# Values estimated by a neural network for known or invented materials

* monoclinic ScYBaS4 (P2/m, No. 10): ML-r2SCAN+rVV10 shifted to the HSE06 gap optical birefringence (λ → ∞) 0.104